Approximate values from a learned model

Within ML-r2SCAN meta-GGA, tetragonal Sc2RhIr9 in #123 is found to have a reflectance at 633 nm of 70.0 %.
Within ML-r2SCAN meta-GGA, cubic V2MnMo in #225 is found to have a reflectance at 633 nm of 55.4 %.
Within ML-r2SCAN meta-GGA, rhombohedral Sc2GaCo2Pd3 in #146 is found to have a reflectance at 633 nm of 54.9 %.
Within ML-r2SCAN meta-GGA, orthorhombic CaZrIr2Ga4 in #38 is found to have a reflectance at 633 nm of 56.2 %.
Within ML-r2SCAN meta-GGA, cubic Pd2NiSb in #216 is found to have a reflectance at 633 nm of 50.8 %.
Within ML-r2SCAN meta-GGA, Rh3SnNi in P4/mbm is found to have a reflectance at 633 nm of 66.2 %.
Within ML-r2SCAN meta-GGA, hexagonal Ti6NiAs2 in #189 is found to have a reflectance at 633 nm of 56.7 %.
hexagonal Hf5Ga6Fe5Co4 in #194 was studied in ML-r2SCAN meta-GGA, where its reflectance at 633 nm equals 55.1 %.
trigonal CoSi2Te3Pd2 in #162 was studied in ML-r2SCAN meta-GGA, where its reflectance at 633 nm equals 48.8 %.
monoclinic La4Bi2AsN2 in #12 was studied in ML-r2SCAN+rVV10, where its reflectance at 633 nm equals 29.1 %.
Zr2Rh4Ir2B in I4/mmm was studied in ML-r2SCAN meta-GGA, where its reflectance at 633 nm equals 48.2 %.
Within ML-r2SCAN meta-GGA, Ba4CuGe3 in Pmm2 is found to have a reflectance at 633 nm of 40.8 %.